| Compound | Space group | Theory | Remark | Result |
|---|---|---|---|---|
| ordered Ba0.5Sr0.5O | I-42d, tetragonal | ML-r²SCAN, quasi-harmonic to first order | - | αV/3 at 300 K (r2SCAN) 6.6 ppm/K |
| glassy As22Ga13Ge15Te38Se12 | - | ML-r²SCAN+D3 | a learned potential made the glass | estimated electronic band gap ignoring tail states 1.17 eV |